At the ML-r2SCAN level, orthorhombic intermetallic TaCrAg (Imma, orthorhombic) shows a formation energy of 0.26 eV per atom.
At the ML-r2SCAN+rVV10 level, amorphous Zr36Zn24As21Sc19 oxide (remark: a learned potential made the glass) shows an energy of formation of -2.84 eV per atom.
According to ML-r2SCAN, NiB on an InP (110) substrate has an interface energy E_int of 0.89 J/m2.
According to ML-r2SCAN, the (101) surface of Be3Ge2O7 (P21) has an IP of 7.90 eV.
At the ML-RPBE level, the (101) surface of orthorhombic scandium palladium silicide (ScPdSi) (Pnma, orthorhombic) shows a ΔE_H (RPBE) of -0.45 eV.
According to ML-r2SCAN, tetragonal magnesium tantalum beryllium carbide (Mg₂Ta₉Be₃₆C₂₈) (P4/mmm, tetragonal) has a bulk modulus of 232 GPa.
At the ML-r2SCAN+rVV10 with HSE06 band edges level, monolayer MoSSe (Se side down) on Au(111) (remark: this method failed a lab check) shows a barrier height Φ_Bn of 0.92 eV.
According to ML-HSE06 + SOC, the junction between ZnCdSe (Zn fraction 0.4375) and GaAsSb (Sb fraction 0.375) (substrate: Ge(110)) (remark: this method failed a lab check) has a valence band lineup (Zn₀.₄₃₇₅Cd₀.₅₆₂₅Se measured from GaAs₀.₆₂₅Sb₀.₃₇₅) of -1.26 eV.
At the ML-r2SCAN level, tetragonal intermetallic GdSr(104) (P4/mmm, tetragonal) shows an E_vac − E_F of 2.89 eV.
According to ML-r2SCAN with hybrid band edges, amorphous Ta0.9Si0.1O2.45 on monolayer WSe2 (remark: a learned potential made the glass; this method failed a lab check) has a conduction band lineup (Ta₀.₉Si₀.₁O₂.₄₅ measured from WSe₂) of 0.25 eV.
According to ML-PBEsol, tetragonal CaGeAl₃ (I4mm, tetragonal) has a bulk resistivity at room temperature of 19.9 μΩ-cm.
At the ML-r2SCAN level, Y2Fe3Co3NiPd (Pm-3m) shows a bulk resistivity at room temperature of 17.6 μΩ-cm.